Values estimated by a neural network for materials that may not exist (not simulated directly)

Ba and Y on each other's sites in Ba9Y3Mn24Si6Sn2 (P21) (charge: 0) was studied in ML-r2SCAN, where its E_f (close antisite pair) equals 0.72 eV.

Within ML-HSE06, a Co-on-Zn substitution in ZnTe (P63mc, No. 186) (remark: further charges may be stable) is found to have a trap level Et − Ev (0/-1) of 1.47 eV.

Hf2NbPtN (P4/mmm, No. 123) was studied in ML-r2SCAN, where its formation enthalpy equals -1.13 eV atom⁻¹.

Ag2PdCl4 (Pbca, No. 61) was studied in ML-HSE06, where its estimated energy band gap equals 2.51 eV.